A fitted model's guesses for known or invented materials

GaAs$_{0.5}$P$_{0.5}$–AlAs$_{0.8125}$P$_{0.0625}$Sb$_{0.125}$ heterointerface (substrate: Ge(110)) by ML-HSE06 + SOC -> predicted energy gap of AlAs$_{0.8125}$P$_{0.0625}$Sb$_{0.125}$ 1.59 eV
GaAs$_{0.4375}$P$_{0.5625}$–Al$_{0.5625}$Ga$_{0.4375}$As heterointerface (substrate: Ge(110)) by ML-HSE06 + SOC -> predicted energy gap of Al$_{0.5625}$Ga$_{0.4375}$As 1.95 eV
Ge–AlAs$_{0.75}$P$_{0.25}$ heterointerface (substrate: Si(001)) by ML-HSE06 + SOC -> predicted energy gap of AlAs$_{0.75}$P$_{0.25}$ 1.55 eV
Zn$_{0.1875}$Hg$_{0.8125}$S–Hg$_{0.3125}$Zn$_{0.6875}$S$_{0.9375}$Se$_{0.0625}$ heterointerface (substrate: Hg$_{0.3125}$Zn$_{0.6875}$S$_{0.9375}$Se$_{0.0625}$(110)) by ML-HSE06 + SOC -> predicted energy gap of Hg$_{0.3125}$Zn$_{0.6875}$S$_{0.9375}$Se$_{0.0625}$ 2.06 eV
AlP–Hg$_{0.0625}$Mg$_{0.9375}$S heterointerface (substrate: Ge(110)) by ML-HSE06 + SOC -> predicted energy gap of Hg$_{0.0625}$Mg$_{0.9375}$S 3.76 eV
In0.75Ga0.25As0.8125Sb0.1875/In0.5Ga0.5As0.1875P0.8125 on In0.75Al0.25As(001) by ML-HSE06 + SOC -> predicted energy gap of In$_{0.5}$Ga$_{0.5}$As$_{0.1875}$P$_{0.8125}$ 0.94 eV
InAs–In$_{0.5625}$Ga$_{0.4375}$As$_{0.875}$Sb$_{0.125}$ heterointerface (substrate: InP(001)) by ML-HSE06 + SOC -> predicted energy gap of In$_{0.5625}$Ga$_{0.4375}$As$_{0.875}$Sb$_{0.125}$ 0.411 eV
Zn0.6875Mg0.3125S/AlAs0.8125P0.1875 on GaAs(001) by ML-HSE06 + SOC -> predicted energy gap of AlAs$_{0.8125}$P$_{0.1875}$ 1.99 eV
In$_{0.25}$Ga$_{0.75}$Sb–MgSe heterointerface (substrate: InSb(001)) by ML-HSE06 + SOC -> predicted energy gap of MgSe 1.49 eV
Hg$_{0.1875}$Cd$_{0.8125}$S$_{0.875}$Te$_{0.125}$–In$_{0.25}$Al$_{0.75}$As heterointerface (substrate: GaSb(001)) by ML-HSE06 + SOC -> predicted energy gap of In$_{0.25}$Al$_{0.75}$As 1.30 eV
Al$_{0.125}$Ga$_{0.875}$P–GaP heterointerface (substrate: ZnSe(001)) by ML-HSE06 + SOC -> predicted energy gap of GaP 1.58 eV
In$_{0.3125}$Al$_{0.6875}$As$_{0.6875}$Sb$_{0.3125}$–Si heterointerface (substrate: InP(001)) by ML-HSE06 + SOC -> predicted energy gap of Si 0.413 eV